Estimates from a network trained on simulations

[ML-r2SCAN+rVV10 with HSE06 band edges] cubic Au(110)/orthorhombic As2SO6(001) (remark: this method failed a lab check): n-type SBH = 2.32 eV
[ML-r2SCAN+rVV10 with HSE06 band edges] tetragonal Hf3Si2(100)/orthorhombic Ag3AsS4(010) (remark: this method failed a lab check): n-type SBH = 0.72 eV
[ML-r2SCAN+rVV10 with HSE06 band edges] hexagonal NbB2(10-11)/orthorhombic SrSi6N8(100) (remark: this method failed a lab check): n-type SBH = 1.90 eV
[ML-r2SCAN+rVV10 with HSE06 band edges] tetragonal RuO2(101)/4H SiC(11-20) (remark: this method failed a lab check): n-type SBH = 2.12 eV
[ML-r2SCAN+rVV10 with HSE06 band edges] cubic ScB12(111)/rhombohedral Al2O3(0001) (remark: this method failed a lab check): n-type SBH = 4.44 eV
[ML-r2SCAN+rVV10 with HSE06 band edges] cubic LaRh2(100)/orthorhombic SiS2(010) (remark: this method failed a lab check): n-type SBH = 1.57 eV
[ML-r2SCAN+rVV10 with HSE06 band edges] hexagonal Tm(10-10)/SiO2(101) (P41212) (remark: this method failed a lab check; 4f levels left out): n-type SBH = 1.84 eV
[ML-r2SCAN+rVV10 with HSE06 band edges] hexagonal AlTi4N3(0001)/cubic SrSe(100) (remark: this method failed a lab check): n-type SBH = 0.02 eV
[ML-r2SCAN+rVV10 with HSE06 band edges] rhombohedral Pt2Te3(0001)/cubic Li3Sb(110), lattice match 3 (remark: this method failed a lab check): n-type SBH = 0.83 eV
[ML-r2SCAN+rVV10 with HSE06 band edges] tetragonal Mo2N(001)/cubic MgAl2O4(100), lattice match 2 (remark: this method failed a lab check): n-type SBH = 2.95 eV
[ML-r2SCAN+rVV10 with HSE06 band edges] tetragonal CuMnAs(001)/hexagonal InGaO3(0001), lattice match 4 (remark: this method failed a lab check): n-type SBH = -0.11 eV
[ML-r2SCAN+rVV10 with HSE06 band edges] tetragonal TiGa3(112)/monoclinic Cu2GeSe3(010) (remark: this method failed a lab check): n-type SBH = -0.02 eV
[ML-r2SCAN+rVV10 with HSE06 band edges] tetragonal TiSb2(110)/orthorhombic SrSnO3(010) (remark: this method failed a lab check): n-type SBH = 0.14 eV
[ML-r2SCAN+rVV10 with HSE06 band edges] Fd-3m ScNi2(110) on P-1 HfZrO4(101) [baddeleyite (-101)] (remark: this method failed a lab check): n-type SBH = 1.08 eV
[ML-r2SCAN+rVV10 with HSE06 band edges] P63/mcm Zr5Si3(0001) on R-3m GaGeTe(0001) (remark: this method failed a lab check): n-type SBH = 0.69 eV
[ML-r2SCAN+rVV10 with HSE06 band edges] cubic Ir(111)/rhombohedral GaF3(0001) (remark: this method failed a lab check): n-type SBH = 2.65 eV
[ML-r2SCAN+rVV10 with HSE06 band edges] cubic LuRh2(100)/tetragonal InGaSb2(100) [zincblende (110)] (remark: this method failed a lab check): n-type SBH = 0.06 eV
[ML-r2SCAN+rVV10 with HSE06 band edges] cubic MgCu2(111)/trigonal La2O2S(0001) (remark: this method failed a lab check): n-type SBH = 0.98 eV
[ML-r2SCAN+rVV10 with HSE06 band edges] hexagonal Nb3Se4(10-10)/cubic CdO(100), lattice match 2 (remark: this method failed a lab check): n-type SBH = -0.94 eV
[ML-r2SCAN+rVV10 with HSE06 band edges] P4/mbm Hf3Si2(111) on R-3 Ba2BiSbO6(11-20) (remark: this method failed a lab check): n-type SBH = 0.66 eV
[ML-r2SCAN+rVV10 with HSE06 band edges] cubic FeCo(110)/tetragonal SnO2(101) (remark: this method failed a lab check): n-type SBH = -0.01 eV
[ML-r2SCAN+rVV10 with HSE06 band edges] cubic MgPd(111)/rhombohedral RbNdSe2(0001) (remark: this method failed a lab check; 4f levels left out): n-type SBH = 2.50 eV
[ML-r2SCAN+rVV10 with HSE06 band edges] orthorhombic Ni2Si(101)/rhombohedral MoS2(0001) (remark: this method failed a lab check): n-type SBH = 0.59 eV
[ML-r2SCAN+rVV10 with HSE06 band edges] P-62m Pd2Si(11-21) on P63/m Si3N4(10-10) (remark: this method failed a lab check): n-type SBH = 4.04 eV
[ML-r2SCAN+rVV10 with HSE06 band edges] cubic TiRu(110)/cubic SrZrO3(110) (remark: this method failed a lab check): n-type SBH = 0.72 eV
[ML-r2SCAN+rVV10 with HSE06 band edges] hexagonal Er(0001)/cubic ZnAl2O4(100), lattice match 3 (remark: this method failed a lab check; 4f levels left out): n-type SBH = 1.75 eV
[ML-r2SCAN+rVV10 with HSE06 band edges] Pm-3m YZn(110) on F-43m CdS(110) (remark: this method failed a lab check): n-type SBH = -0.15 eV
[ML-r2SCAN+rVV10 with HSE06 band edges] orthorhombic Ir2Si(001)/rhombohedral KPrS2(10-14), lattice match 2 (remark: this method failed a lab check; 4f levels left out): n-type SBH = 1.03 eV
[ML-r2SCAN+rVV10 with HSE06 band edges] cubic Mo3Ge(100)/hexagonal BeO(10-10) (remark: this method failed a lab check): n-type SBH = 4.75 eV
[ML-r2SCAN+rVV10 with HSE06 band edges] cubic ZrC(100)/tetragonal TeO2(110) (remark: this method failed a lab check): n-type SBH = 2.19 eV
[ML-r2SCAN+rVV10 with HSE06 band edges] tetragonal Ta2B(101)/trigonal Si3N4(10-10) (remark: this method failed a lab check): n-type SBH = 3.56 eV
[ML-r2SCAN+rVV10 with HSE06 band edges] monoclinic Ni3Sn4(100)/cubic PtP2(100) (remark: this method failed a lab check): n-type SBH = 1.07 eV